Learned estimates of DFT results for materials that may not exist (not simulated directly):

ML-r2SCAN with HSE06 band edges predicts that a Co vacancy (V_{Co}) in monoclinic CoP₂ (space group P2₁/c, No. 14) (remark: further charges may be stable) has an ε(0/+1) − E_v of 0.38 eV. ML-HSE gives substitutional Ti on the Al site (Ti_{Al}) in monoclinic CaAl₂O₄ (space group P2₁/c, No. 14) (remark: further charges may be stable) an ε(0/+1) − E_v of 4.98 eV. ML-DD-RSH-CAM gives a Hg interstitial (Hgᵢ) in tetragonal Hg₄BeS₅ (space group I4̄, No. 82) (remark: further charges may be stable) an ε(0/+1) − E_v of 1.38 eV. ML-r2SCAN with HSE06 band edges gives substitutional O on the N site (O_{N}) in wurtzite-derived Mg₂PN₃ (remark: further charges may be stable) an ε(0/+1) − E_v of 3.74 eV. ML-DD-RSH-CAM predicts that substitutional Li on the Sr site (Li_{Sr}) in triclinic SrSi₇P₁₀ (space group P1, No. 1) (remark: further charges may be stable) has an ε(0/+1) − E_v of 0.24 eV. ML-HSE predicts that O vacancy in SrCdO2 (space group Pnma) (remark: further charges may be stable) has an ε(0/+1) − E_v of 2.12 eV. ML-HSE predicts that Ag on S's site in AgSO3 (space group P21212) (remark: further charges may be stable) has an ε(0/+1) − E_v of 0.69 eV. ML-HSE gives substitutional Li on the Ca site (Li_{Ca}) in rhombohedral Ca₃WO₆ (space group R3̄, No. 148) (remark: further charges may be stable) an ε(0/+1) − E_v of 0.95 eV. ML-r2SCAN with HSE06 band edges predicts that an erbium atom occupying an oxygen lattice site in Cu2(SO4)3 (space group C2/c) (remark: further charges may be stable; 4f levels left out) has an ε(0/+1) − E_v of 1.50 eV. ML-HSE predicts that an O vacancy (V_{O}) in tetragonal Cs₂Rb₅O₂Br₃ (space group I4/mmm, No. 139) (remark: further charges may be stable) has an ε(0/+1) − E_v of 1.99 eV. ML-HSE gives an O vacancy (V_{O}) in orthorhombic ordered Ga₀.₅Al₁.₅O₃ (space group Pna2₁, No. 33) (remark: further charges may be stable) an ε(0/+1) − E_v of 3.98 eV. ML-DD-RSH-CAM gives a Se vacancy (V_{Se}) in cubic RuOSe (space group P2₁3, No. 198) (remark: further charges may be stable) an ε(0/+1) − E_v of 0.71 eV.